Machine-learning estimates for known or invented materials (not simulated directly):

When Ca2Ni3CuGe4 in P-4m2, tetragonal is calculated with ML-r²SCAN, the interband ε2 (0.75 eV) is 47.2.
When Cr2ZrPdCu2Ga3 in Amm2, orthorhombic is calculated with ML-r²SCAN, the interband ε2 (0.75 eV) is 35.4.
We ran ML-r²SCAN on Ag14ZnSi in Amm2 and found that its interband ε2 (0.75 eV) is 74.
When Y6As2Te3S in C2/m is calculated with ML-r2SCAN+rVV10, the interband ε2 (0.75 eV) is 15.0.
We ran ML-r²SCAN on BaNi3CuZn in P2/m and found that its interband ε2 (0.75 eV) is 39.4.
We ran ML-r²SCAN on Pt2GaSnO8 in C2/c, monoclinic and found that its interband ε2 (0.75 eV) is 5.7.
We ran ML-r²SCAN on LaYGa4 in Immm, orthorhombic and found that its interband ε2 (0.75 eV) is 14.1.
When Ca3NbRu in C2/m is calculated with ML-r²SCAN, the interband ε2 (0.75 eV) is 36.6.
When ScCuAl2 in Cmcm, orthorhombic is calculated with ML-r²SCAN, the interband ε2 (0.75 eV) is 30.7.
When La4Y6Ga5O5 in P42/mcm, tetragonal is calculated with ML-r²SCAN, the interband ε2 (0.75 eV) is 24.5.
We ran ML-r2SCAN+rVV10 on BaGa2Sb2 in R-3m, rhombohedral and found that its interband ε2 (0.75 eV) is 1.69.
When PaInCo10S16 in F-43m, cubic is calculated with ML-r²SCAN, the interband ε2 (0.75 eV) is 12.5.
We ran ML-r2SCAN+rVV10 on InSnSb in R3m, rhombohedral and found that its interband ε2 (0.75 eV) is 62.
We ran ML-r²SCAN on EuCuIn in Pnma, orthorhombic and found that its interband ε2 (0.75 eV) is 52.
We ran ML-r²SCAN on Ba2Ni3Ga in Cmcm and found that its interband ε2 (0.75 eV) is 35.8.
When Tc4Fe3Cu in P4/mmm, tetragonal is calculated with ML-r²SCAN, the interband ε2 (0.75 eV) is 90.
We ran ML-r²SCAN on Co3RhPb4 in I4/mmm, tetragonal and found that its interband ε2 (0.75 eV) is 38.3.
We ran ML-r²SCAN on LaScMn2Al5Ga5Fe2 in C2/m, monoclinic and found that its interband ε2 (0.75 eV) is 44.6.
We ran ML-r²SCAN on ZrMo4 in R-3m, rhombohedral and found that its interband ε2 (0.75 eV) is 58.
When MnBi2 in C2/m, monoclinic is calculated with ML-r2SCAN+rVV10, the interband ε2 (0.75 eV) is 56.
When Nb14Ni3Pd2Pt6Se8 in Cmm2, orthorhombic is calculated with ML-r²SCAN, the interband ε2 (0.75 eV) is 36.7.
We ran ML-r²SCAN on Mg6Cr2P3N3 in Cmcm, orthorhombic and found that its interband ε2 (0.75 eV) is 7.4.
We ran ML-r²SCAN on Ca4La4NbIn2Cu in I422 and found that its interband ε2 (0.75 eV) is 46.2.
We ran ML-r²SCAN on Pt4Pd5Ni in P4/mmm, tetragonal and found that its interband ε2 (0.75 eV) is 72.